Estimates, from a fitted model

Each compound, then its ML-estimated elastic constant c12 [gigapascals]
TaMnFe is 109
Eu3In5O12 is 96
Zr0.78Y0.22O1.91 (Fm-3m) is 100
Ni0.1Co0.9 is 129
SeF6 is 3.35
Zn0.222Cu0.518Fe0.18Mg0.08Al2O4 is 162
Fe0.89B0.11 is 111
TiN2 is 152
ScIn is 55
Ni0.3V0.7 is 133
NaCl0.8Br0.2 is 12.9
Cs6LaBi3Ag3Br21 is 17.2
BaMo2B2Zr is 65
EuSbO4 (I41/amd) is 51
In0.1B0.9N is 120
Ta0.54W0.46 (Im-3m) is 188
BaHf3IF13 is 31.9
Ti0.86V0.14 (Im-3m) is 93
Pr2B5F21 is 23.8
CrRhO (Fm-3m) is 145
Rb3FeC6N10 is 29.8
cubic perovskite KCaF3 is 22.1
GeO is 45.5
ErSbO4 (I41/amd) is 56
CsPr3AgCBr7 is 18.6
RuI2.49Br0.51 is 12.3
CeIr (Pm-3m) is 76
W5SiGe2 is 190
Co5Si is 169
Mo3Sb5.1Te1.9 is 72
Yb5Ni3 is 27.4